Estimates from a network trained on simulations for possibly hypothetical materials (not calculations):

a-In23.6Ga16.4O60; ML-r2SCAN with HSE06's shift (remark: a learned potential made the glass; this method failed a lab check); refractive index at a wavelength of 633 nm: 2.045
amorphous Hf51Ga21Mg19Si9 oxynitride with 39% N; ML-r2SCAN with HSE06's shift (remark: a learned potential made the glass; this method failed a lab check); refractive index at a wavelength of 633 nm: 2.185
amorphous Ti85Zn15 oxide; ML-r2SCAN with HSE06's shift (remark: a learned potential made the glass; this method failed a lab check); refractive index at a wavelength of 633 nm: 2.391
amorphous Si70K30 oxynitride with 36% N; ML-r2SCAN with HSE06's shift (remark: a learned potential made the glass; this method failed a lab check); refractive index at a wavelength of 633 nm: 1.638